{"compound": "Pd(001) on a K-terminated KMgF3(001) substrate", "method": "ML-r2SCAN+rVV10", "remark": "this method failed a lab check", "work of separation [J/m²]": 0.43}